Rough figures, taken from calculations and perturbed at random

Within approximate HSE, the vacancy-hydrogen pair (V_Te–H_i) in zincblende CdTe is found to have a complex binding energy ((V_Te–H_i)^{3+} from V_Te^{2+} + H_i^{+}, positive if bound) of -0.59 eV.